Estimated by a model fitted to DFT

When Si-site vanadium neighboring C-site La in 4H-silicon carbide (P63mc, hexagonal) is calculated with ML-estimated HSE, the binding energy (positive if they attract) (La_C(+1) + vanadium_Si(+1) → La_C–vanadium_Si(+2)) is 1.64 eV.